Machine-learning estimates, not calculations

We ran ML-predicted HSE06 on P on O's site next to Sc on Hf's site in polar orthorhombic HfO2 (remark: shallow levels aren't counted) and found that its thermodynamic +2/0 level above the valence band is 2.7 eV.

We ran ML-predicted HSE06 on the O_Si-Co_i complex in 4H-SiC and found that its defect-pair binding energy for O_Si(0) + Co_i(+1) → O_Si–Co_i(+1) is 1.71 eV.